# Approximate values from a learned model for known or invented materials (not simulated directly)

With ML-HSE06 hybrid DFT, we obtain for Cd24 O64 Ta1 V15 (R3m) an estimated band gap of 4.2 eV. Calculations on amorphous La43Si35Nb22 oxide with ML-r2SCAN+rVV10 (remark: a learned potential made the glass) yield a Young's modulus of 74 GPa. With ML-r2SCAN meta-GGA, we obtain for Al2 K1 P1 Se2 (Cm) an electronic permittivity of 5.1. Calculations on amorphous AlLuO3 on 4H-SiC with ML-r2SCAN with hybrid band edges (remark: a learned potential made the glass; this method failed a lab check) yield an electron barrier of 0.7 eV. With ML-r2SCAN meta-GGA, we obtain for an Al1 Co1 Ir1 V1(1 1 1) slab (F-43m) a surface energy of 2.8 J/m². Calculations on As3 B1 Ba3 (P4/mmm) with ML-r2SCAN meta-GGA yield a mean electron effective mass of 0.5 electron masses. With ML-r2SCAN+rVV10, we obtain for monolayer ZrS2 on ZrSiSe a unrelaxed work of separation of 0.3 J/m². Calculations on the (001) surface of Li2HgCl4 (P-42m) with ML-r2SCAN+rVV10 yield an ionization potential of 7.9 eV. Calculations on Co1 F6 W1 (P1) with ML-r2SCAN meta-GGA yield an electronic permittivity by r2SCAN of 2.7. With ML-r2SCAN+rVV10, we obtain for indium(101) deposited on Mg-terminated cubic perovskite-structured potassium magnesium fluoride (001) (remark: this method failed a lab check) a work of separation of 0.3 J/m². With ML-HSE06 hybrid DFT, we obtain for Al6 Dy2 In1 O24 Y7 (Cm) (remark: 4f levels left out) an estimated band gap of 6.1 eV. Calculations on La4 Mn1 Zn3 (R-3m) with ML-r2SCAN meta-GGA yield a plasma frequency of 3.1 eV.